Q: What does ML-r²SCAN+rVV10 with HSE06 band edges give for cubic BaF2 (110) covered by fcc Au (111) (remark: this method failed a lab check)?
A: The n-type SBH is 4.7 eV.

Q: What does ML-r2SCAN give for Nb2Pd8Pt (C2/m, #12)?
A: The predicted band gap is 0.0 eV.

Task: estimate the ML model of a learned potential result for amorphous As40Ge10Se50.
Answer: density 4.2 g/cc

Task: estimate the ML-r2SCAN result for CaIn on amorphous HfO2 with 4.5 O/nm² between them (remark: a learned potential made the glass; this method failed a lab check).
Answer: effective work function 3.6 eV

Q: What does ML-r²SCAN with HSE06 band edges give for the point defect V_{Mg} in MgBeZn2S4 (I-42m, #121) (Δμ at the growth limit of lowest defect ΔH_f) (remark: further charges may be stable)?
A: The formation energy (E_F = E_g/2) is 1.0 eV.

Q: What does ML-r2SCAN give for a (130)-oriented surface of Hf3SnN (Cmcm, #63)?
A: The E_surf is 1.4 J/m².

Task: estimate the ML-r²SCAN+rVV10 result for Rh (001) in contact with B-terminated ZrB2 (0001) (remark: this method failed a lab check).
Answer: ideal work of separation (W_sep) 5.8 J/m²

Task: estimate the ML-r²SCAN+rVV10 result for amorphous In0.63Zn0.29Ga0.08O1.35 (remark: a learned potential made the glass).
Answer: formation energy per atom -1.7 eV per atom